Surrogate-model predictions

We ran surrogate r2SCAN+rVV10 on niobium diarsenide (001) (C2/m) on top of tungsten carbide (10-10) (P-6m2) and found that its work of separation is 3.48 J/m². We ran surrogate r2SCAN+rVV10 on LaGa₂(0001) (P6/mmm) on top of aluminum antimonide (111)A (F-43m) (remark: this method failed a lab check: work of separation) and found that its work of separation is 2.19 J/m². We ran surrogate r2SCAN+rVV10 on Pm-3m YZn(100) on Amm2 BaTiO3(100) (remark: this method failed a lab check: work of separation) and found that its work of separation is 2.52 J/m². When cobalt(10-11) (P6₃/mmc) on top of tellurium(10-10) (P3₁21) is calculated with surrogate r2SCAN+rVV10 (remark: this method failed a lab check: work of separation), the work of separation is 2.04 J/m².